Estimates, from a fitted model

For each compound: ML-estimated temperature of fusion [kelvin]; ML-estimated highest phonon frequency [cm⁻¹]; ML-estimated modulus of compression [GPa]; ML-estimated average atomic volume [Å³ per atom]; ML-estimated formation enthalpy [eV atom⁻¹]
As5Rh3: 1500, 300, 166, 16.77, -0.50
B1 Pt6: 1600, 470, 265, 14.06, -0.08
Ag3 Fe1 Se3: 930, 230, 43.2, 21.8, -0.22
InP0.29Sb0.71 (F-43m): 890, 290, 54, 31.4, -0.19
Br1 F6 V1 (P2$_1$): 350, 750, 12.2, 15.98, -2.09
TaIn0.188C0.752: 2800, 700, 244, 12.89, -0.63
Cd1 I3 Rb1: 660, 150, 14.9, 39.9, -1.13
Ag1 In1 Sb1: 750, 150, 58, 23.8, -0.06